The numbers that follow are not calculations or measurements: all are machine-learned estimates of what the specified method would give. Some random noise has been added.

Going by ML-estimated r2SCAN, the work of adhesion (energy per area to part the interface into relaxed surfaces, leaving the impurity where the energy is lower) for the Cu(111)/B-ended TaB2(0001) (aluminium diboride structure) junction incorporating 1.3e15 atoms/cm² of Si (remark: not checked against measurements) should be about 1.54 J/m2.
Density functional theory with ML-estimated r2SCAN+rVV10 puts the relaxed work of adhesion for the Re(0001)/zircon-type YVO4(100) interface after the addition of 5.6 atoms of N per square nanometre (remark: this method failed a lab check: a work of adhesion's change between two substrates) at about 0.8 J/m².
ML-estimated r2SCAN | Ta(110) deposited over P at 1/3 monolayer coverage on HfC(001) (rock salt structure) (remark: not checked against measurements) | relaxed film-substrate work of separation | about 1.9 J/m²
Based on ML-estimated r2SCAN, the work of adhesion (energy per area to part the interface into relaxed surfaces, leaving the impurity where the energy is lower) for Cu(001) on Pd2Si(11-21) (Fe2P structure) with 3.8 atoms/nm² of H where the two meet (remark: not checked against measurements) is estimated at 2.1 J/m2.
The separation energy per unit area (after relaxation, impurity kept on the side that minimizes the energy) that ML-estimated r2SCAN assigns to the NiAl(110)-on-fluorite-type CoSi2(110) interface carrying O at an areal density of 4.2 nm^-2 (remark: not checked against measurements) is 1.30 J/m2.
[ML-estimated r2SCAN+rVV10] The relaxed work of separation for a layer of Ni(111) on a substrate of Y2SiO5(-111) (X2 oxyorthosilicate structure) with a sheet density of 5.3e14 Mn atoms per cm² sandwiched between them (remark: this method failed a lab check: a work of adhesion's change between two substrates) is about 1.9 J/m2.
For a film of Fe(110) on CaO(001) (rock salt structure) with F at 12.3 atoms per nm² at the interface (remark: not checked against measurements), ML-estimated r2SCAN gives the work of separation (relaxed separated slabs minus the joined interface, per unit area, with the impurity on its preferred side) as about 0.51 J/m2.
Our ML-estimated r2SCAN+rVV10 estimate of the separation energy per unit area (after relaxation, impurity kept on the side that minimizes the energy) for In(101) bonded to B-ended VB2(0001) (aluminium diboride structure) with 0.86 ML of P in between (remark: this method has passed no lab check, and failed one on pairs that react) is 0.9 J/m².
For the Sb(0001)/Re-ended ReB2(0001) (rhenium diboride structure) interface with Ti at an areal density of 12.9 nm^-2 (remark: this method has passed no lab check, and failed one on pairs that react), the ML-estimated r2SCAN+rVV10 work of separation is 2.7 J/m2.
The work of separation obtained with ML-estimated r2SCAN+rVV10 for VSi-ended V3Si(001) (A15 structure) covered first with 6.9 atoms of H per square nanometre and then with Al3Sc(111) (remark: this method has passed no lab check, and failed one on pairs that react) is 2.6 J/m².
Method: ML-estimated r2SCAN+rVV10; property: relaxed separation energy per unit area; structure: Sb(0001) in contact with wurtzite-type GaN(11-20) across an interface containing a sheet density of 9.7e14 F atoms per cm² (remark: this method failed its lab check); value: 0.92 J/m².
Turning to a layer of V(110) on a substrate of Mn5Si3-type Ti5Si3(10-10) with 9.2 Cl atoms per square nanometre sandwiched between them (remark: not checked against measurements), the ML-estimated r2SCAN relaxed separation work amounts to about 0.0 J/m2.
Note on an overlayer of Ca(111) on rock salt-type TiN(110) with 1.1e15 atoms/cm² of B at the buried interface (remark: not checked against measurements): impurity-modified work of separation with ML-estimated r2SCAN is 2.79 J/m².
The ML-estimated r2SCAN+rVV10 number for the work of separation after relaxation of Cu(001) on WC-ended ζ-Fe2N-type W2C(110) with an amount of N equivalent to 3/4 ML between them (remark: this method has passed no lab check, and failed one on pairs that react) is 1.9 J/m2.
Result for the Ti(0001)/BaO-ended cubic perovskite-type BaZrO3(001) stack with Cl at a coverage of 0.62 ML between the layers (remark: not checked against measurements), ML-estimated r2SCAN level, relaxed separation energy per unit area: about 0.33 J/m².
Note on Cu(111) in contact with Sc-ended ScB2(0001) (aluminium diboride structure) across an interface containing N at a dose of 1.0e15 cm^-2 (remark: not checked against measurements): separation energy per unit area (after relaxation, impurity kept on the side that minimizes the energy) with ML-estimated r2SCAN is 2.9 J/m2.
The ML-estimated r2SCAN+rVV10 value of the relaxed work of separation (impurity left on the energetically preferred surface) for a layer of Rh(001) on a substrate of zircon-type ScPO4(100) with H at an areal density of 11.4 nm^-2 sandwiched between them (remark: this method failed a lab check: a work of adhesion's change between two substrates) is about 0.50 J/m².
